Machine-learning estimates, not calculations

Task: estimate the ML-predicted HSE06 result for the K_Ge-V_O pair in α-quartz GeO2 (space group P3121).
Answer: binding energy (positive if they attract) (K_Ge(-1) + v_O(+2) → K_Ge–v_O(+1)) 4.28 eV

Task: estimate the ML-estimated HSE06 result for P at a site normally held by Hf as a nearest neighbour of a single C interstitial in HfZrO4 (space group Pc) (an ordered alloy).
Answer: binding energy (positive if they attract) (Fermi level at the conduction band's bottom) -0.73 eV

Q: What does ML-estimated HSE06 give for a nearest-neighbor pair of an oxygen vacancy and a vacancy on the oxygen site in MgO (space group Fm-3m)?
A: The binding energy of the neutral pair is 0.1 eV.

Task: estimate the ML-estimated HSE06 result for gallium in place of one boron atom paired with a Si_B substitution in cubic BN.
Answer: binding energy (positive if they attract) (Ga_B(0) + Si_B(+1) → Ga_B–Si_B(+1)) -0.09 eV

Q: What does ML-estimated HSE06 give for the W_Ga-Y_Ga pair in wurtzite GaN?
A: The complex binding energy, W_Ga(+2) + Y_Ga(0) → W_Ga–Y_Ga(+2) is 0.17 eV.

Task: estimate the ML-HSE06 result for the first-neighbour pair formed by Mo at a site normally held by Cu and Nb on the Cu sublattice in cuprite Cu2O.
Answer: binding energy at E_F = mid-gap -0.19 eV

Task: estimate the ML-predicted HSE06 result for the 1NN complex of Sr on the Al sublattice with Li at a site normally held by Al in zinc-blende AlAs (space group F-43m).
Answer: fixed-charge binding energy for Li_Al(-1) + Sr_Al(0) → Li_Al–Sr_Al(-1) 0.65 eV

Q: What does ML-estimated HSE06 give for Ba on the Zr sublattice and Sr substituting for Zr on neighbouring sites in monoclinic ZrO2 (space group P21/c)?
A: The binding energy with pair and constituents neutral is 1.54 eV.

Q: What does surrogate HSE06 give for a Mg atom occupying an Al site next to a Co_i interstitial in theta-Al2O3?
A: The complex binding energy, Mg_Al(-1) + Co_i(+2) → Mg_Al–Co_i(+1) is 1.41 eV.

Task: estimate the estimated HSE06 result for interstitial H next to interstitial Ni in 4H-SiC.
Answer: binding energy of the neutral pair 1.13 eV

Q: What does ML-predicted HSE06 give for the nearest-neighbour pair of the Se_As substitutional defect and Cd substituting for B in cubic BAs?
A: The binding energy of the +1 complex is 0.65 eV.

Q: What does surrogate HSE06 give for fluorine at a germanium site next to nitrogen substituting for germanium in germanium?
A: The E_B (neutral) is 2.57 eV.

Q: What does estimated HSE06 give for niobium substituting for lanthanum next to silicon replacing an aluminum atom in rhombohedral LaAlO3?
A: The reaction energy gain for Nb_La(+1) + Si_Al(+1) → Nb_La–Si_Al(+2) is 0 eV.

Task: estimate the surrogate HSE06 result for a nearest-neighbor pair of a Na atom at an interstitial site and a Cu atom at an interstitial site in diamond cubic Si (space group Fd-3m).
Answer: binding energy (positive if they attract) (Cu_i(0) + Na_i(+1) + e⁻ → Cu_i–Na_i(0)) 0.37 eV

Q: What does ML-estimated HSE06 give for the 1NN complex of Cl substituting for Se with one Mn atom in an interstitial position in bulk 2H-WSe2?
A: The binding energy (positive if they attract) (Fermi level at mid-gap) is -0.19 eV.

Q: What does ML-estimated HSE06 give for Cl occupying one O site adjacent to a single Li interstitial in β-Ga2O3?
A: The reaction energy gain for Cl_O(+1) + Li_i(+1) → Cl_O–Li_i(+2) is -0.35 eV.

Q: What does ML-estimated HSE06 give for the Sn_Ga-Zr_Ga complex in zinc-blende GaAs?
A: The binding energy in the neutral charge state is -0.26 eV.

Q: What does ML-HSE06 give for Ni occupying one Mo site as a nearest neighbour of a vacancy left by a missing S atom in 2H-MoS2 (space group P63/mmc)?
A: The equilibrium binding energy at the valence band's top is 0.82 eV.

Task: estimate the estimated HSE06 result for interstitial K next to interstitial N in bixbyite Y2O3.
Answer: binding energy (positive if they attract) (K_i(+1) + N_i(+1) → K_i–N_i(+2)) -0.02 eV

Q: What does ML-HSE06 give for the C_O-Sb_In complex in bixbyite In2O3 (space group Ia-3)?
A: The charge-conserving binding energy for C_O(+2) + Sb_In(+2) → C_O–Sb_In(+4) is -0.84 eV.

Q: What does ML-predicted HSE06 give for the nearest-neighbour configuration of O at an interstitial site and one W atom in place of a host La atom in hexagonal La2O3?
A: The defect-pair binding energy for W_La(+1) + O_i(-2) → W_La–O_i(-1) is 0.81 eV.

Task: estimate the ML-estimated HSE06 result for a nearest-neighbor pair of an extra, interstitial N atom and Li replacing an Al atom in wurtzite AlN.
Answer: binding energy for E_F pinned at the valence band's top 2.8 eV

Task: estimate the ML-predicted HSE06 result for Ag on Hf's site next to interstitial O in monoclinic HfO2 (space group P21/c).
Answer: charge-conserving binding energy for Ag_Hf(-3) + O_i(0) → Ag_Hf–O_i(-3) 0.62 eV

Q: What does estimated HSE06 give for a complex of a Ga_Si substitution and Sn replacing a Si atom in zircon, ZrSiO4?
A: The binding energy (positive if they attract) (Ga_Si(-1) + Sn_Si(0) → Ga_Si–Sn_Si(-1)) is -0.02 eV.